A fitted model's guesses for possibly hypothetical materials (not first-principles results)

## Hg3Ag4Cr4HfS16 [P2_1]
ML-r2SCAN shifted to the HSE06 gap results
static refractive index n(0): 2.84

## C6H16Br2O6 [P2_1]
ML-r2SCAN+rVV10 shifted to the HSE06 gap results
static refractive index n(0): 1.61

## Al2Cr4Mo6O21 [P2/m]
ML-r2SCAN+U shifted to the HSE06 gap results
static refractive index n(0): 2.52

## GaBa3Se4Cl [P2_1/c]
ML-r2SCAN+rVV10 shifted to the HSE06 gap results
static refractive index n(0): 2.23

## strontium hexagallate (SrGa12O19) [P6_3mc]
ML-r2SCAN shifted to the HSE06 gap results
static refractive index n(0): 1.90

## cadmium carbonate (CdCO3) [R-3c]
ML-r2SCAN shifted to the HSE06 gap results
static refractive index n(0): 1.74

## Ac2AsH3 [C2/m]
ML-r2SCAN shifted to the HSE06 gap results
static refractive index n(0): 2.84

## Ac4Ni3H16Pt [P3m1]
ML-r2SCAN shifted to the HSE06 gap results
static refractive index n(0): 2.88

## Mn5GeO8 [P1]
ML-r2SCAN+U shifted to the HSE06 gap results
static refractive index n(0): 2.24

## TlNb2Ca6LiO12 [P4]
ML-r2SCAN shifted to the HSE06 gap results
static refractive index n(0): 2.04

## WPb2S4 [P2_1/c]
ML-r2SCAN shifted to the HSE06 gap + SOC results
static refractive index n(0): 3.31

## BaZn2O3 [Cmc21]
ML-r2SCAN shifted to the HSE06 gap results
static refractive index n(0): 1.91

## LaSeO3F [P-1]
ML-r2SCAN shifted to the HSE06 gap results
static refractive index n(0): 1.73

## Al6Nb3Sc2PuO24 [Immm]
ML-r2SCAN shifted to the HSE06 gap results
static refractive index n(0): 2.13

## C11H12AuO5P [P2_1]
ML-r2SCAN+rVV10 shifted to the HSE06 gap results
static refractive index n(0): 1.77

## Hg4Te3S [P-43m]
ML-r2SCAN shifted to the HSE06 gap results
static refractive index n(0): 3.54